Estimates for ideal, clean interfaces

ML-r2SCAN+rVV10 gives Mo5Ge3(110) (I4/mcm)/sodium bromide (110) (Fm-3m) (remark: this method failed a lab check: work of separation) an interface separation energy of 0.69 J m-2.

ML-r2SCAN+rVV10 gives yttrium hexaboride (111) (Pm-3m)/triiron aluminide (110) (Fm-3m) an interface separation energy of 2.88 J m-2.

ML-r2SCAN+rVV10 gives GaO2H(100) (Pnma)/silver copper sulfide (001) (Cmcm) an interface separation energy of 0.46 J m-2.

ML-r2SCAN+rVV10 predicts that erbium arsenide (100) (Fm-3m)/YCu5(10-10) (P6/mmm) has an interface separation energy of 1.91 J m-2.